Compound, Functional, Remark, Schottky barrier height for electrons [eV]
AlN(0001̄) with a Pd₅In₃ overlayer, ML-r2SCAN with HSE06 band edges, this method failed a lab check, 3.8
N-terminated diamond(001) with a VPd₂ overlayer, ML-r2SCAN with HSE06 band edges, this method failed a lab check, 3.3
ZrRh3 on Ge(111), ML-r2SCAN with HSE06 band edges, this method failed a lab check, 0.6
AlN(0001) with a EuSi₂ overlayer, ML-r2SCAN with HSE06 band edges, this method failed a lab check, 1.8
β-Ga₂O₃(100) with a Ca₂In overlayer, ML-r2SCAN with HSE06 band edges, this method failed a lab check, 0.1
Si(001) with a ScNi₂ overlayer, ML-r2SCAN with HSE06 band edges, this method failed a lab check, 0.3
InGaP₂(001) with a LaOs₂ overlayer, ML-r2SCAN with HSE06 band edges, this method failed a lab check, 0.5
N-terminated diamond(001) with a PtSb overlayer, ML-r2SCAN with HSE06 band edges, this method failed a lab check, 3.3
Ti3Pd5 on InAlAs2(001), ML-r2SCAN with HSE06 band edges, this method failed a lab check, 0.5
GaAs(110) with a ZrGa₂ overlayer, ML-r2SCAN with HSE06 band edges, this method failed a lab check, 0.5
Ti2Pd on AlP(001), ML-r2SCAN with HSE06 band edges, this method failed a lab check, 0.5
Ge(111) with an Au₂Bi overlayer, ML-r2SCAN with HSE06 band edges, this method failed a lab check, 0.7
"Si(111) with a Ni₃B overlayer, with Ga segregation", ML-r2SCAN with HSE06 band edges, this method failed a lab check, 0.6
AlN(0001̄) with a NiSi overlayer, ML-r2SCAN with HSE06 band edges, this method failed a lab check, 2.0
Hf2Pd on c-BN(110), ML-r2SCAN with HSE06 band edges, this method failed a lab check, 3.2
InAlAs₂(001) with a ReSi overlayer, ML-r2SCAN with HSE06 band edges, this method failed a lab check, 0.6
Y5Sn3 on AlN(0001), ML-r2SCAN with HSE06 band edges, this method failed a lab check, 2.1
BAs(110) with a CaAu₅ overlayer, ML-r2SCAN with HSE06 band edges, this method failed a lab check, 1.5
GaP(110) with an Au₃In overlayer, ML-r2SCAN with HSE06 band edges, this method failed a lab check, 1.5
α-Ga₂O₃(0001) with a NbNi₃ overlayer, ML-r2SCAN with HSE06 band edges, this method failed a lab check, 0.7
TaSn2 on 6H-SiC(0001), ML-r2SCAN with HSE06 band edges, this method failed a lab check, 0.7
AlGaAs₂(001) with a LaNi₃ overlayer, ML-r2SCAN with HSE06 band edges, this method failed a lab check, 0.5
ZrCu5 on Ge(110), ML-r2SCAN with HSE06 band edges, this method failed a lab check, 0.4
AlN(101̄0) with a MgIr₂ overlayer, ML-r2SCAN with HSE06 band edges, this method failed a lab check, 3.1
"Si(001) with a Pd₂Ge overlayer, with B segregation", ML-r2SCAN with HSE06 band edges, this method failed a lab check, 0.7
IrO2 on Ge(110), ML-r2SCAN with HSE06 band edges, this method failed a lab check, 0.4
InAlAs₂(001) with an YIn₃ overlayer, ML-r2SCAN with HSE06 band edges, this method failed a lab check, 0.2
Na on diamond(110), ML-r2SCAN with HSE06 band edges, this method failed a lab check, 3.7
O-terminated diamond(110) with a TaNi₃ overlayer, ML-r2SCAN with HSE06 band edges, this method failed a lab check, 3.5
SiGe(001) with a RuO₂ overlayer, ML-r2SCAN with HSE06 band edges, this method failed a lab check, 0.7
GaN(0001) with a Nb₃Au₂ overlayer, ML-r2SCAN with HSE06 band edges, this method failed a lab check, 0.6
"Si(001) with a NbN overlayer, with Ag segregation", ML-r2SCAN with HSE06 band edges, this method failed a lab check, 0.6